Learned estimates of DFT results for real and hypothetical materials.

Crystal & Space group & Case & Method & Remark & Result \\
\hline
amorphous Al0.6La0.4O0.91N0.39 on Si & - & - & ML-r2SCAN with hybrid band edges & a learned potential made the glass; this method failed a lab check & electron barrier 1.36 eV \\
trigonal La$_2$O$_2$S(0001)/trigonal BaMg$_2$P$_2$(0001) interface & - & - & ML-r2SCAN+rVV10 & this method failed a lab check & work of separation 0.99 J/m² \\
sodalite-type ClGa$_3$Ge$_3$Na$_4$O$_{12}$ & - & for T = 300 K & ML-r²SCAN & - & isotopically pure lattice thermal conductivity 4.1 W/(m K) \\
(001) Cu$_2$LaZn surface & Pmma & - & an ML model of the study of adsorption in HSE06+D4 (starting from r2SCAN's structures) & - & adsorption energy of H by HSE06+D4 -0.68 eV \\
Sc$_2$Te & C2/m & - & ML-r²SCAN & - & predicted band gap 0.00 eV \\
Ag(111)/β-gallia-structured Ga$_2$O$_3$(100) interface & - & - & ML-r2SCAN+rVV10 with HSE06 band edges & - & electron barrier 0.50 eV \\
SZn & P6$_3$mc & interstitial zinc (Zn$_{i}$) diffusion, ion charge: 2, path: the easiest & ML-HSE06 on a learned potential's paths & - & migration barrier 0.60 eV \\
MnIn2FeGe & Cm, #8 & - & ML-r²SCAN & - & bulk modulus 71 GPa \\
LaZr2Ga3 & P4/mmm & - & ML-r²SCAN & - & plasma frequency 3.43 eV \\
amorphous (Ta$_2$O$_5$)$_{0.66}$(Y$_2$O$_3$)$_{0.34}$ & - & - & ML-r2SCAN+rVV10 & a learned potential made the glass & density 7.19 g/cm³ \\
amorphous Co$_{70}$Ta$_4$B$_{26}$ (at.%) & - & - & ML-r²SCAN & a learned potential made the glass & density 8.88 g/cm³ \\
Ga2Si3O9 & P-1 & - & ML-r²SCAN & - & hole mass 5.8 m_e \\
CNb$_2$Se$_2$ & P6$_3$mc & - & ML-r2SCAN, from the Fermi surface & - & mean plasma frequency 2.39 eV \\
Al$_2$Ba$_3$P$_4$ & C2/c & - & ML-r²SCAN & - & static dielectric constant 18.0 \\
bcc Cr & - & dilute Pt impurity & ML-r²SCAN & - & heat of solution from its element -0.20 eV \\
Sc$_6$Si$_2$V & I4/mmm & - & ML-r²SCAN & - & plasma frequency 1.66 eV \\
I$_6$O$_{18}$Rb$_2$Sn & R$\bar{3}$ & - & ML-HSE & - & predicted band gap 4.58 eV \\
CuZn6 & C2/m & - & ML-r²SCAN & - & bulk modulus 100 GPa \\
(112) MoO$_4$Zr surface & I4$_1$md & - & ML-r²SCAN & - & surface energy 1.22 J/m² \\
In$_{0.625}$Ga$_{0.375}$As$_{0.5}$P$_{0.5}$/In$_x$Al$_{1-x}$P (x = 0.875) interface grown on AlAs$_{0.375}$Sb$_{0.625}$(110) & - & - & ML-HSE06 with spin–orbit coupling & this method failed a lab check & hole barrier from the first layer into the second 0.30 eV \\
(101) BaMgPd$_{14}$ surface & P4/mmm & - & ML-RPBE & - & adsorption energy of O by RPBE 0.86 eV \\
W(110) on TiSi2(001) (C54 structure) & - & - & ML-r2SCAN+rVV10 & this method failed a lab check & work of separation 4.81 J/m² \\
ILiO$_3$ & Pnma & - & ML-r²SCAN & - & static dielectric constant 10.7 \\
AsNi$_{12}$P$_8$ & P4/mmm & - & ML-GGA-PBEsol & - & bulk modulus 182 GPa \\
Co$_3$Cu$_3$O$_{16}$U$_4$ & P$\bar{1}$ & - & ML-r2SCAN+U & - & electron effective mass 10.8 electron masses \\
AgF$_6$GaRb$_2$ & Fm$\bar{3}$m & - & ML-r²SCAN & without LO-TO splitting & highest zone-center phonon 544 cm⁻¹ \\
(10$\bar{1}$) AlSb$_2$Ti$_8$ surface & C2/m & - & ML-r²SCAN & - & surface energy 1.59 J/m² \\
Ca$_5$In$_6$O$_{24}$P$_4$ & C2/m & - & ML-r2SCAN+rVV10 & - & predicted band gap 3.26 eV \\
trigonal MgO$_2$H$_2$(0001) on a tetragonal AgYTe$_2$(100) substrate & - & - & ML-r2SCAN+rVV10 with HSE06 band edges & - & valence offset (film less substrate) 0.17 eV \\
Co$_3$RuSb$_8$ & P2/m & - & ML-r²SCAN & - & shear modulus 70 GPa \\
Zn$_x$Cd$_{1-x}$S (x = 0.3125)/GaAs$_{1-x}$P$_x$ (x = 0.4375) interface grown on Ge(001) & - & - & ML-HSE06 with spin–orbit coupling & this method failed a lab check & hole barrier from the first layer into the second -1.32 eV \\
Cu$_4$In$_2$PtZn$_5$ & Cmmm & - & ML-r2SCAN+rVV10 & - & predicted band gap 0.00 eV \\